Machine-learning estimates, not calculations

P4/nmm BaZrN₂(001) on top of I4/mmm Ba₂ZrO₄(001) was studied in ML-estimated r²SCAN+rVV10, where its work of separation W_sep equals 1.48 J/m^2. Fm-3m Co₂MnSi(211) on top of C2/c Ta₆S(001) was studied in ML-estimated r²SCAN+rVV10, where its work of separation W_sep equals 4.51 J/m^2. Within ML-estimated r²SCAN+rVV10, I4/mmm MoSi₂(101) on top of Cmcm NbB(010) is found to have a work of separation W_sep of 4.36 J/m^2. Im-3m Na(111) on top of Pbam Ru₅Si₃(100) was studied in ML-estimated r²SCAN+rVV10, where its work of separation W_sep equals 1.68 J/m^2. P4/mcc TaTe4(100) on I-42d CuGaSe2(110) was studied in ML-estimated r²SCAN+rVV10 (remark: this method failed a lab check: work of separation), where its work of separation W_sep equals 0.27 J/m^2. Within ML-estimated r²SCAN+rVV10, Pnma Fe₃C(110) on top of Pm-3m NdHg(111) is found to have a work of separation W_sep of 2.75 J/m^2. Within ML-estimated r²SCAN+rVV10, R-3m B13C2(0001) on Fm-3m Al(100) is found to have a work of separation W_sep of 3.11 J/m^2. Within ML-estimated r²SCAN+rVV10, I4₁md TaP(101) on top of Pm-3m ZrRu(100) is found to have a work of separation W_sep of 4.52 J/m^2.